- β-Al$_{1.25}$In$_{0.25}$Ga$_{0.5}$O$_{3}$/β-AlIn$_{0.25}$Ga$_{0.75}$O$_{3}$ heterojunction, (001) orientation, at the in-plane lattice constant of β-Al$_{0.75}$Ga$_{1.25}$O$_{3}$: an ML model of a dielectric-dependent hybrid+SOC (remark: this method failed a lab check) valence band discontinuity ΔE$_{v}$ (positive if higher in β-Al$_{1.25}$In$_{0.25}$Ga$_{0.5}$O$_{3}$) -0.1 eV
- NaTaO3–BiSc0.75Al0.25O3 heterointerface, (001) orientation, at the in-plane lattice constant of LaScO3: an ML model of a dielectric-dependent hybrid+SOC (remark: this method failed a lab check) valence band discontinuity ΔE$_{v}$ (positive if higher in NaTaO$_{3}$) -0.7 eV
- PbSnO$_{3}$/KTa$_{0.25}$Sb$_{0.75}$O$_{3}$ heterojunction, (001) orientation, at the in-plane lattice constant of BaSnO$_{3}$: an ML model of a dielectric-dependent hybrid+SOC (remark: this method failed a lab check) valence band discontinuity ΔE$_{v}$ (positive if higher in PbSnO$_{3}$) 0.7 eV
- β-Al$_{0.75}$In$_{0.5}$Ga$_{0.75}$O$_{3}$/β-AlGaO$_{3}$ heterojunction, (001) orientation, at the in-plane lattice constant of β-Al$_{1.25}$In$_{0.25}$Ga$_{0.5}$O$_{3}$: an ML model of a dielectric-dependent hybrid+SOC (remark: this method failed a lab check) valence band discontinuity ΔE$_{v}$ (positive if higher in β-Al$_{0.75}$In$_{0.5}$Ga$_{0.75}$O$_{3}$) 0.3 eV
- β-Al1.25Ga0.75O3/β-Al0.75In0.5Ga0.75O3 on β-La2O3(010): an ML model of a dielectric-dependent hybrid+SOC (remark: this method failed a lab check) valence band discontinuity ΔE$_{v}$ (positive if higher in β-Al$_{1.25}$Ga$_{0.75}$O$_{3}$) -0.1 eV
- La$_{0.5}$Y$_{0.5}$ScO$_{3}$/K$_{0.5}$Na$_{0.5}$TaO$_{3}$ heterojunction, (001) orientation, at the in-plane lattice constant of LaScO$_{3}$: an ML model of a dielectric-dependent hybrid+SOC (remark: this method failed a lab check) valence band discontinuity ΔE$_{v}$ (positive if higher in La$_{0.5}$Y$_{0.5}$ScO$_{3}$) -0.1 eV
- KTa$_{0.75}$Nb$_{0.25}$O$_{3}$/SrGeO$_{3}$ heterojunction, (001) orientation, at the in-plane lattice constant of SrHf$_{0.25}$Ti$_{0.75}$O$_{3}$: an ML model of a dielectric-dependent hybrid+SOC (remark: this method failed a lab check) valence band discontinuity ΔE$_{v}$ (positive if higher in KTa$_{0.75}$Nb$_{0.25}$O$_{3}$) -0.4 eV
- Ba0.5Ca0.5Hf0.25Sn0.75O3/AgNbO3 on PbHfO3(001): an ML model of a dielectric-dependent hybrid+SOC (remark: this method failed a lab check) valence band discontinuity ΔE$_{v}$ (positive if higher in Ba$_{0.5}$Ca$_{0.5}$Hf$_{0.25}$Sn$_{0.75}$O$_{3}$) -1.3 eV
- β-Al$_{1.25}$In$_{0.5}$Ga$_{0.25}$O$_{3}$/β-Al$_{0.25}$In$_{0.25}$Ga$_{1.5}$O$_{3}$ heterojunction, (010) orientation, at the in-plane lattice constant of β-Ga$_{2}$O$_{3}$: an ML model of a dielectric-dependent hybrid+SOC (remark: this method failed a lab check) valence band discontinuity ΔE$_{v}$ (positive if higher in β-Al$_{1.25}$In$_{0.5}$Ga$_{0.25}$O$_{3}$) -0.2 eV
- BaZr$_{0.5}$Sn$_{0.5}$O$_{3}$/Ba$_{0.5}$Ca$_{0.5}$TiO$_{3}$ heterojunction, (001) orientation, at the in-plane lattice constant of Ba$_{0.5}$Ca$_{0.5}$TiO$_{3}$: an ML model of a dielectric-dependent hybrid+SOC (remark: this method failed a lab check) valence band discontinuity ΔE$_{v}$ (positive if higher in BaZr$_{0.5}$Sn$_{0.5}$O$_{3}$) -0.7 eV
- PbHfO$_{3}$/Sr$_{0.5}$Pb$_{0.5}$HfO$_{3}$ heterojunction, (001) orientation, at the in-plane lattice constant of Sr$_{0.5}$Pb$_{0.5}$HfO$_{3}$: an ML model of a dielectric-dependent hybrid+SOC (remark: this method failed a lab check) valence band discontinuity ΔE$_{v}$ (positive if higher in PbHfO$_{3}$) 0.0 eV
- LaAlO3/PbTiO3 on LaAlO3(001): an ML model of a dielectric-dependent hybrid+SOC (remark: this method failed a lab check) valence band discontinuity ΔE$_{v}$ (positive if higher in LaAlO$_{3}$) -1.4 eV